Surrogate-model predictions

{"compound": "C", "space_group": "Fd-3m", "system": "beryllium atom occupying a carbon site paired with a nitrogen interstitial", "method": "ML-HSE06", "remark": "shallow levels aren't counted", "transition level below conduction band (+2/+1) [eV]": 4.75}
{"compound": "TiO2", "space_group": "I41/amd", "system": "interstitial Ru diffusion, anatase, charge +1", "method": "surrogate r2SCAN", "kinetic barrier to long-range diffusion [eV]": 1.49}
{"compound": "hexagonal La2O3", "system": "complex of an I atom occupying an O site and a Si atom occupying a La site", "method": "ML-estimated HSE06", "binding energy of the -2 complex [eV]": 1.36}
{"compound": "wurtzite ZnO", "space_group": "P63mc", "system": "O vacancy with the Cl interstitial as its nearest neighbour", "method": "ML-HSE06", "energy gain upon v_O(0) + Cl_i(+1) → v_O–Cl_i(+1) [eV]": 0.83}
{"compound": "4H-SiC", "system": "nearest-neighbour configuration of the H_C substitutional defect and As on the Si sublattice", "method": "ML-HSE06", "binding energy of the pair in charge state +1 [eV]": 0.91}
{"compound": "ZrSiO4", "space_group": "I41/amd", "system": "Be on the Si sublattice adjacent to Ta substituting for Si", "method": "ML-estimated HSE06", "pair binding energy at total charge +2 [eV]": 0.15}
{"compound": "Al2O3", "space_group": "C2/m", "system": "diffusing Bi interstitials in charge state +5, θ-phase", "method": "ML-predicted r2SCAN", "migration barrier [eV]": 2.56}
{"compound": "zinc-blende GaAs", "system": "Cl_As substitution paired with a lithium interstitial", "method": "ML-estimated HSE06", "pair binding energy (Cl_As(0) + Li_i(+1) + 2 e⁻ → Cl_As–Li_i(-1)) [eV]": 0.35}
{"compound": "α-quartz SiO2", "space_group": "P3221", "system": "B substituting for Si as a nearest neighbour of the Cu interstitial", "method": "estimated HSE06", "remark": "shallow levels aren't counted", "0/-2 level relative to the VBM [eV]": 6.86}
{"compound": "WS2", "system": "P atom at an interstitial site [+1], bulk 2H", "method": "ML-predicted r2SCAN", "migration barrier [eV]": 1}
{"compound": "cubic Sc2O3", "system": "nearest-neighbour configuration of a single Be atom replacing Sc and substitutional Ni on the Sc site", "method": "estimated HSE06", "pair binding energy for a Fermi level at the conduction band's bottom [eV]": -0.12}
{"compound": "monoclinic Ga2O3", "system": "first-neighbour pair formed by Ga at a site normally held by O and a vacancy left by a missing Ga atom", "method": "surrogate HSE06", "defect-pair binding energy for Ga_O(+5) + v_Ga(0) → Ga_O–v_Ga(+5) [eV]": 6.86}
{"compound": "Si-I", "system": "interstitial N next to interstitial Ni", "method": "ML-estimated HSE06", "remark": "shallow levels aren't counted", "transition level above valence band (0/-1) [eV]": 0.76}
{"compound": "ZrO2", "space_group": "P42/nmc", "system": "Ti migration by the interstitial mechanism, tetragonal, charge +4", "method": "ML-predicted r2SCAN", "kinetic barrier to long-range diffusion [eV]": 2.45}
{"compound": "orthorhombic Si2N2O", "system": "single O atom replacing Si adjacent to one F atom in place of a host O atom", "method": "estimated HSE06", "complex binding energy with E_F at the conduction band's bottom [eV]": 1.12}
{"compound": "Hf0.5Zr0.5O2 in hafnia's polar orthorhombic form, with Hf and Zr in alternate (001) planes", "system": "Ga occupying one Zr site adjacent to substitutional Si on the Hf site", "method": "surrogate HSE06", "binding energy (positive if they attract) (Ga_Zr(+1) + Si_Hf(+1) → Ga_Zr–Si_Hf(+2)) [eV]": 0.56}
{"compound": "InGaZnO4", "space_group": "P2/m", "system": "nearest-neighbor pair of a Si_Ga substitution and Na at a Ga site, an ordered alloy", "method": "ML-predicted HSE06", "defect-pair binding energy for Na_Ga(-2) + Si_Ga(+1) → Na_Ga–Si_Ga(-1) [eV]": 1}
{"compound": "HfSiO4", "space_group": "I41/amd", "system": "Ge_i(+2), zircon-type", "method": "ML-predicted r2SCAN", "long-range migration barrier [eV]": 0.82}
{"compound": "periclase (magnesia)", "system": "complex formed by an indium dopant on a magnesium site and interstitial vanadium", "method": "surrogate HSE06 hybrid DFT", "binding energy (positive if they attract) (In_Mg(+1) + vanadium_i(0) → In_Mg–vanadium_i(+1)) [eV]": 0.42}
{"compound": "polar orthorhombic HfO2", "system": "substitutional Be on the Hf sublattice next to Ta substituting for Hf", "method": "estimated HSE06", "remark": "shallow levels aren't counted", "-2/-3 level, VBM-referenced [eV]": 5.47}
{"compound": "β-Si3N4", "system": "mobile interstitial Ta with charge +3", "method": "estimated HSE06", "activation energy for migration [eV]": 1.09}
{"compound": "bixbyite In2O3", "space_group": "Ia-3", "system": "Cl-on-O substitution and Ca occupying one In site side by side", "method": "ML-predicted HSE06", "remark": "shallow levels aren't counted", "thermodynamic +1/0 level above the valence band [eV]": 0.33}
{"compound": "SnO2", "system": "Hf on interstitial sites [+2], rutile", "method": "ML-estimated HSE06", "migration energy [eV]": 1.69}
{"compound": "CaF2", "space_group": "Fm-3m", "system": "nearest-neighbor pair of an extra, interstitial Cu atom and As on the Ca site", "method": "estimated HSE06", "binding energy (attraction positive) for As_Ca(+2) + Cu_i(+2) → As_Ca–Cu_i(+4) [eV]": -0.65}